Source of all values: a machine-learned model estimating the named method's output, not calculations or measurements. Some random noise has been added.

For the work of separation of the interface between Cu(111) and Nb2C(01-11) (anti-CdI2 structure) containing a sheet density of 9.9e14 O atoms per cm² (remark: this method has passed no lab check, and failed one on pairs that react), surrogate r2SCAN+rVV10 yields 0.97 J/m2.
The value we adopt for the surrogate r2SCAN relaxed interfacial work of separation of La(111) deposited over Zr at 1.11 monolayer coverage on Ti2N(101) (anti-rutile structure) (remark: not checked against measurements) is 2.0 J/m2.
Using surrogate r2SCAN+rVV10, we find that the work of separation after relaxation for Rh(001)/bixbyite-type Sc2O3(110) with 7.3 atoms/nm² of Ti between film and substrate (remark: this method failed a lab check: a work of adhesion's change between two substrates) is 2.7 J/m².
Result for the Rh(001)/B-ended aluminium diboride-type NbB2(0001) interface with 1.0e15 Mg atoms per square centimetre (remark: this method has passed no lab check, and failed one on pairs that react), surrogate r2SCAN+rVV10 level, interfacial work of separation: about 3.72 J/m².
Surrogate r2SCAN+rVV10 puts the relaxed work of separation (cost per unit area of detaching the film, with the impurity on the more favourable face) for the Pb(111)/X1 oxyorthosilicate-type La2SiO5(100) junction incorporating H at a dose of 6.7e14 cm^-2 (remark: this method failed a lab check: a work of adhesion's change between two substrates) at 0.3 J/m2.
What does surrogate r2SCAN give for the relaxed interfacial work of separation of the Ag(001)/Ru-ended caesium chloride-type RuSi(111) interface after the addition of Cl at 1 monolayer coverage (remark: not checked against measurements)? 1.8 J/m².
Our surrogate r2SCAN+rVV10 estimate of the work of separation (relaxed separated slabs minus the joined interface, per unit area, with the impurity on its preferred side) for TiSi2(001) (C54 structure) coated with Sn(100), with 11.1 O atoms per square nanometre at the boundary (remark: this method has passed no lab check, and failed one on pairs that react) is 0.44 J/m2.
Result for Rh(111) on Hf-ended orthorhombic perovskite-type SrHfO3(101) with P at a coverage of 0.38 ML trapped beneath the film (remark: this method failed a lab check: a work of adhesion's change between two substrates), surrogate r2SCAN+rVV10 level, relaxed separation energy per unit area: about 0.8 J/m2.
The surrogate r2SCAN+rVV10 result for the impurity-modified work of separation of Mo(110)/LaOCl(001) (matlockite structure) with 3.6e14 atoms/cm² of S between film and substrate (remark: this method failed a lab check: a work of adhesion's change between two substrates) is 0.4 J/m².
Turning to Ag(111) in contact with B-ended W2B(001) (CuAl2 structure) across an interface containing 11.9 atoms of O per square nanometre (remark: this method has passed no lab check, and failed one on pairs that react), the surrogate r2SCAN+rVV10 relaxed separation energy per unit area amounts to 0.39 J/m².
